# Properties predicted by machine learning for materials that may not exist

crystal	method	remark	static dielectric constant
melt-quenched amorphous (SiO2)0.734(La2O3)0.203(Nb2O5)0.063	ML-r²SCAN	a learned potential made the glass	11.1
melt-quenched amorphous (TiO2)0.44(HfO2)0.407(La2O3)0.099(SiO2)0.055	ML-r²SCAN	a learned potential made the glass	22.1
melt-quenched amorphous (Al2O3)0.408(TiO2)0.338(HfO2)0.254	ML-r²SCAN	a learned potential made the glass	14.4
amorphous Sb33Ge31Ti23Nb13 oxide	ML-r²SCAN	a learned potential made the glass	13.7
melt-quenched amorphous Si0.49Y0.41Al0.1O1.062N0.455	ML-r²SCAN	a learned potential made the glass	12.1
amorphous Ti47Ta28Nb25 oxide	ML-r²SCAN	a learned potential made the glass	25.1
melt-quenched amorphous Si0.69Y0.31O1.365N0.32	ML-r²SCAN	a learned potential made the glass	9.2
amorphous C30B35Ge35 at 2.100 g/cm³	ML-r²SCAN	a learned potential made the glass	15.5
melt-quenched amorphous (Y2O3)0.62(Al2O3)0.24(B2O3)0.14	ML-r²SCAN	a learned potential made the glass	14.4
amorphous Si64Al36 oxynitride with 31% N	ML-r²SCAN	a learned potential made the glass	6.81
amorphous Ni76Bi24 oxide	ML-r²SCAN	a learned potential made the glass	16.9
melt-quenched amorphous (HfO2)0.718(Y2O3)0.205(Ta2O5)0.077	ML-r²SCAN	a learned potential made the glass	19.6
melt-quenched amorphous (HfO2)0.6(La2O3)0.25(SrO)0.088(GeO2)0.062	ML-r²SCAN	a learned potential made the glass	20.4
amorphous Si12Ge6Te63Se19	ML-r²SCAN	a learned potential made the glass	19.2
melt-quenched amorphous Ti48Ga29Se23 (at.%)	ML-r²SCAN	a learned potential made the glass	17.2
melt-quenched amorphous Ge27Si42As31 (at.%)	ML-r²SCAN	a learned potential made the glass	16.2
amorphous 53TiO2–32ZrO2–15HfO2 (mol%)	ML-r²SCAN	a learned potential made the glass	26.0
melt-quenched amorphous (SnO2)0.639(Al2O3)0.272(Ga2O3)0.088	ML-r²SCAN	a learned potential made the glass	12.1
melt-quenched amorphous N39B28H21Si12 (2.636 g/cm3)	ML-r²SCAN	a learned potential made the glass	7.8
amorphous 29.2K2O–54SiO2–16.8Na2O (mol%)	ML-r²SCAN	a learned potential made the glass	6.84
melt-quenched amorphous (P2O5)0.481(SiO2)0.43(TiO2)0.089	ML-r²SCAN	a learned potential made the glass	5.33
melt-quenched amorphous Al0.54Sc0.23Si0.23O0.646N0.646	ML-r²SCAN	a learned potential made the glass	11.8
melt-quenched amorphous Mg0.88P0.12O0.653N0.351	ML-r²SCAN	a learned potential made the glass	10.4
melt-quenched amorphous Ti0.88Hf0.12O1.24N0.507	ML-r²SCAN	a learned potential made the glass	33.8
melt-quenched amorphous (Al2O3)0.379(SiO2)0.317(HfO2)0.303	ML-r²SCAN	a learned potential made the glass	9.2
amorphous Hf48Y38La14 oxide	ML-r²SCAN	a learned potential made the glass	20.1
amorphous Zn47W34Si19 oxide	ML-r²SCAN	a learned potential made the glass	9.5
amorphous Si85Zr15 oxide	ML-r²SCAN	a learned potential made the glass	4.92
amorphous H52B39P9 oxide	ML-r²SCAN	a learned potential made the glass	4.60
melt-quenched amorphous (SiO2)0.942(In2O3)0.058	ML-r²SCAN	a learned potential made the glass	4.61
melt-quenched amorphous Si0.64Al0.36O0.576N0.829	ML-r²SCAN	a learned potential made the glass	8.2
melt-quenched amorphous Si0.45Al0.22B0.16Zr0.17O0.831N0.653	ML-r²SCAN	a learned potential made the glass	9.3